| Formula | Space group | Theory | Formation enthalpy [eV/atom] |
|---|---|---|---|
| Ho(SeO<sub>3</sub>)F | I-42m, #121 | ML-DFT-HSE06 | -2.4 |